These calculated values have been blurred a little, so none is exact

approximate DFT-HSE06 gives the complex formed by a substitutional O impurity at the N site and a substitutional Sn impurity at the Ga site in hexagonal GaN a binding energy (positive if they attract) (between neutral defects) of 0.43 eV.